According to ML-DFT-r2SCAN, Rh6SrGe3Si (P-6m2) has a plasma frequency of 3.29 eV.

At the ML-DFT-r2SCAN level, the (100) surface of Co3AuGa2 (Pmma) shows a work function of 4.75 eV.

At the ML-r²SCAN+rVV10 level, the (211) SnTl4O4 surface (P42/n) shows a surface energy of 0.37 J/m2.

At the ML-r²SCAN+rVV10 level, Ba4SeS3 (Cmmm) (remark: without LO-TO splitting) shows a top optical phonon of 208 cm-1.

According to ML-r²SCAN+U, PdGeWO6 (Cm) (remark: without LO-TO splitting) has a top optical phonon of 874 cm-1.

At the ML-r²SCAN with HSE06 band edges level, Al on In's site in In2O3 (Ia-3) (in the growth that favours it most) (remark: further charges may be stable) shows a formation energy with Fermi level in mid gap of 0.65 eV.

At the ML-DFT-r2SCAN level, Mg8CuCa3 (R3m) shows an estimated band gap of 0.00 eV.

According to ML-DFT-r2SCAN, Co8ThNa2Ge10 (R-3m) has a bulk modulus of 103 GPa.

At the ML-DFT-r2SCAN level, the dilute limit of Cr doping in Ru (P63/mmc) shows a heat of solution from its element of 0.19 eV.

According to ML-DFT-HSE06, the (130) surface of Pa3P3N2 (Cmcm) (from the bulk band edges) has an ionization energy of 4.53 eV.

At the ML-r²SCAN+rVV10 with HSE06 band edges level, the BAs(110)/Ni(001) interface shows an electron barrier of 1.51 eV.

According to ML-r²SCAN+rVV10 with HSE06 band edges, tellurium on the selenium site (Te_Se) in YPSe3S (P-1) (defect formation energy minimized over growth conditions) (remark: further charges may be stable) has a formation energy with Fermi level in mid gap of 0.35 eV.

At the ML-PBEsol+U level, BiHo2B3O9 (P-3m1) shows a static permittivity of 19.4.

At the ML-HSE06, on the structure from r²SCAN level, Re2TlRbO8 (P-1) shows an electronic permittivity in HSE06 of 2.93.

According to ML-DFT-HSE06, BeLaLiP2 (P3m1) has an estimated band gap of 0.95 eV.

According to ML-DFT-r2SCAN, the (211) AuFe surface (Pm-3m) has a surface energy of 1.32 J/m2.

According to ML-DFT-r2SCAN, the (103) Cu2AuPTe4 surface (I-42m) has a work function of 5.06 eV.

At the ML-r²SCAN+U+rVV10 level, the (01-1) WMo3BiNbO16 surface (P-1) shows a surface energy of 0.48 J/m2.

According to an ML model of the study of adsorption in HSE06 (starting from r²SCAN+rVV10's structures), the (111) AlCu2Ba3 surface (Fd-3m) has an adsorption energy of H by HSE06 of -0.68 eV.

According to ML-r²SCAN+rVV10 with HSE06 band edges, trigonal Zr5Te6(11-20) deposited on perovskite LaRhO3(100) (remark: this method failed a lab check) has an electron barrier of 0.68 eV.

According to ML-DFT-r2SCAN, the dilute limit of Sn doping in body-centered cubic Ti has a heat of solution from its element of -1.28 eV.

At the ML-r²SCAN+rVV10 level, a-Ga50In15Te35 (remark: a learned potential made the glass) shows a formation energy of -0.14 eV/atom.

At the ML-r²SCAN+rVV10 level, monolayer WSSe (Se side down) on Sb(0001) shows a unrelaxed work of separation of 0.25 J/m².

According to ML-DFT-r2SCAN, the (310) surface of CaNb2N4 (Fd-3m) has a surface energy of 1.08 J/m2.

According to an ML model of a learned potential, a-(SiO2)0.765(Al2O3)0.21(La2O3)0.025 has a density of 2.53 g/cm³.

At the ML-r²SCAN+rVV10 level, Ge4SSe3 (R3m) (remark: without LO-TO splitting) shows a top optical phonon of 267 cm-1.

At the ML-DFT-r2SCAN level, GaMn4 (Pm-3m) shows a shear modulus of 52 GPa.

At the ML-DFT-r2SCAN level, AlInZn2Zr2 (P-6m2) shows a shear modulus of 75 GPa.

According to ML-DFT-r2SCAN, Ta2BaO6 (Fm-3m) has a mean electron mass of 0.43 m_e.

At the ML-HSE06 + spin-orbit coupling level, the GaAsSb (Sb fraction 0.5625)/In0.8125Al0.1875As0.5P0.5 interface grown on In0.875Al0.125As(001) (remark: this method failed a lab check) shows a hole barrier from the first layer into the second of 0.66 eV.

According to ML-DFT-r2SCAN, V and Ni on each other's sites in V4NiAuC2 (P-6m2) (charge: 0) has an energy to exchange two nearby atoms of 1.45 eV.

At the ML-DFT-r2SCAN level, RbLaSiZr4N8 (I-4) shows an electronic permittivity of 7.34.